Values estimated by a neural network for materials that may not exist (not simulated directly):

## BaAg5 (10-10)/YCrO3 (100) interface
ML-r²SCAN+rVV10 results
remark: this method failed a lab check
work of separation: 1.30 J m⁻²

## tetragonal V2CrPd9 (space group P4/mmm)
ML-r²SCAN results
ωp: 3.16 eV

## amorphous Al67Ti19Fe9Co5 oxide
ML-r²SCAN results
remark: a learned potential made the glass
DC dielectric constant: 12.2

## a-Ge0.26Se0.62S0.12
ML-r²SCAN with HSE06's shift results
remark: a learned potential made the glass; this method failed a lab check
estimated Eg (Tauc): 1.82 eV

## orthorhombic Ag2MnSnSe4 (space group Pmn21), at a temperature of 300 K
ML-r²SCAN+rVV10 results
isotopically pure lattice thermal conductivity: 0.62 W m⁻¹ K⁻¹

## orthorhombic Cs2CdO2 (space group Pbcn)
ML-r²SCAN results
remark: without LO-TO splitting
highest optical phonon frequency at Γ: 483 1/cm

## orthorhombic TeZnAs4 (space group F222)
ML-r²SCANh results
ε_inf: 11.7

## monoclinic Th3Rh2Sb3(11-3) slab (space group P21/m)
ML-r²SCAN results
workfunction: 3.68 eV

## rhombohedral Ca6Mg2ScHN6 (space group R3m), at a temperature of 300 K
ML-r²SCAN results
isotopically pure lattice thermal conductivity: 5.5 W m⁻¹ K⁻¹

## In6S7 (001) on Bi2Se3 (0001)
ML-r²SCAN+rVV10 with HSE06 band edges results
Ev(In6S7) - Ev(Bi2Se3): 0.50 eV

## PaCoZn (space group P-62m)
ML-r²SCAN results
ωp: 2.83 eV

## trigonal Mg2TeS(11-20) slab (space group P3m1), from the bulk band edges
ML-r²SCAN results
IP: 5.65 eV

## rhombohedral lithium ytterbium sulfide (LiYbS2) (space group R-3m), (10-14) slab
ML-r²SCAN+rVV10 results
workfunction: 5.42 eV

## a-Ti0.82Si0.18O2
an ML model of a learned potential results
specific mass: 3.86 g cm⁻³

## Ni2Ge on Si(111)
ML-r²SCAN with HSE06 band edges results
remark: this method failed a lab check
Schottky barrier Φn: 0.51 eV

## ω-hafnium metal, Mo in dilute solid solution
ML-r²SCAN results
solution energy relative to the elemental solute: 1.03 eV